Surrogate-model predictions

According to estimated HSE06 hybrid DFT, Ga-vacancy-assisted migration of Ga-site Re in gallium nitride (charge state +1) has a migration barrier of 3.01 eV. According to surrogate HSE06 hybrid DFT, Ag_i migration in ordered ferroelectric Hf0.5Zr0.5O2 (space group Pc) (charge state 0) has a migration barrier of 1.09 eV. At the ML-predicted r2SCAN meta-GGA level, B-vacancy-assisted migration of B-site Ca in zinc-blende boron nitride (space group F-43m) (charge state -4) shows a migration barrier of 3.5 eV. At the ML-estimated HSE06 hybrid DFT level, Hf migration by the interstitial mechanism in CaF2 (space group Fm-3m) (fluorite-type, charge +4) shows a migration barrier of 2.87 eV. According to ML-predicted r2SCAN meta-GGA, As migration by the vacancy mechanism in SiC (space group F-43m) (3C, on Si's site, paired with a vacancy of Si, charge -1) has a migration barrier of 3.85 eV. At the ML-r2SCAN meta-GGA level, Co_i migration in rutile germanium dioxide (space group P42/mnm) (charge state +1) shows a migration barrier of 0.49 eV. At the ML-predicted r2SCAN meta-GGA level, B_i migration in rhombohedral lanthanum aluminate (space group R-3c) (charge state +1) shows a migration barrier of 1.6 eV. At the surrogate r2SCAN meta-GGA level, Sn_i migration in gallium phosphide (charge state 0) shows a migration barrier of 0.86 eV. According to surrogate r2SCAN meta-GGA, Mo_i migration in garnet YAG (space group Ia-3d) (charge state +2) has a migration barrier of 1.14 eV. According to ML-r2SCAN meta-GGA, Ti_i migration in wurtzite beryllium oxide (space group P63mc) (charge state +2) has a migration barrier of 1.68 eV. At the ML-predicted r2SCAN meta-GGA level, Sc-vacancy-assisted migration of Sc-site Sr in bixbyite scandium oxide (space group Ia-3) (charge state -4) shows a migration barrier of 2.65 eV. According to surrogate r2SCAN meta-GGA, interstitial vanadium diffusion in monoclinic hafnium oxide (space group P21/c) (charge state +5) has a migration barrier of 2.15 eV. At the ML-estimated HSE06 hybrid DFT level, P migration by the interstitial mechanism in WS2 (space group P63/mmc) (bulk 2H, charge -1) shows a migration barrier of 1.09 eV. At the ML-predicted r2SCAN meta-GGA level, interstitial vanadium diffusion in zinc-blende boron arsenide (space group F-43m) (charge state +2) shows a migration barrier of 2.05 eV. According to ML-estimated r2SCAN meta-GGA, Ge_i migration in rutile titanium dioxide (space group P42/mnm) (charge state 0) has a migration barrier of 0.86 eV. According to ML-r2SCAN meta-GGA, Ti_i migration in zinc telluride (charge state +3) has a migration barrier of 1.4 eV. According to estimated r2SCAN meta-GGA, Al-vacancy-assisted migration of Al-site Na in aluminum nitride (charge state -5) has a migration barrier of 2.58 eV. At the ML-predicted r2SCAN meta-GGA level, Be migration by the vacancy mechanism in Ru (space group P63/mmc) (hcp, on Ru's site, paired with a vacancy of Ru) shows a migration barrier of 1.64 eV. According to estimated r2SCAN meta-GGA, Co migration by the interstitial mechanism in La2O3 (space group P-3m1) (hexagonal, charge +2) has a migration barrier of 0.97 eV. According to estimated HSE06 hybrid DFT, Se_i migration in rhombohedral lithium tantalate (space group R3c) (charge state 0) has a migration barrier of 0.84 eV. At the ML-predicted r2SCAN meta-GGA level, Cr_i migration in tetragonal tin monoxide (space group P4/nmm) (charge state 0) shows a migration barrier of 0.63 eV. At the ML-r2SCAN meta-GGA level, As_i migration in monoclinic zirconia (space group P21/c) (charge state +3) shows a migration barrier of 3.04 eV. At the ML-predicted HSE06 hybrid DFT level, Te_i migration in corundum alumina (space group R-3c) (charge state +2) shows a migration barrier of 2.48 eV. According to ML-predicted HSE06 hybrid DFT, C migration by the interstitial mechanism in SiGe (space group F-43m) (ordered zinc-blende, charge -2) has a migration barrier of 0.9 eV.